Formula	Space group	Method	Real dielectric function ε1(633 nm)
rhombohedral Ca₂CuIn	R3m, no. 160	ML-r2SCAN+rVV10	-9.3
cubic Mg₃Rh₃Si₈	F4̄3m, no. 216	ML-r²SCAN	9.2
monoclinic SrNi₃Cu₉	C2/m, no. 12	ML-r²SCAN	-6.5
SrFe13	Fm-3c	ML-r²SCAN	-1.4
tetragonal Y₁₂Sc₃Co₃Ag₃RuRh₂	I4̄, no. 82	ML-r²SCAN	-1.2
trigonal BaLaNi₂Ge₂	P3̄m1, no. 164	ML-r²SCAN	-3.6
orthorhombic Y₆Ti₂VGe₁₀	C222, no. 21	ML-r²SCAN	6.7
tetragonal DyNiSb₂	P4/nmm, no. 129	ML-r²SCAN	-1.7
rhombohedral Cu₃K₂Se₂	R3̄m, no. 166	ML-r²SCAN	5.4
orthorhombic Sr₃Al₁₁	Immm, no. 71	ML-r²SCAN	-4.5
cubic HfNbMn₄	F4̄3m, no. 216	ML-r²SCAN	1.5
tetragonal YPd₁₄Sb	P4/mmm, no. 123	ML-r²SCAN	-8.1
Y2RhZnIn4	Amm2	ML-r²SCAN	-0.1
orthorhombic Tb₆Tl₅Ge	Cmmm, no. 65	ML-r²SCAN	-3.6
tetragonal YTa₂As₉	I4/mmm, no. 139	ML-r²SCAN	6.4
monoclinic LaMg₁₀Cu₂Ge₈	Cm, no. 8	ML-r²SCAN	9.4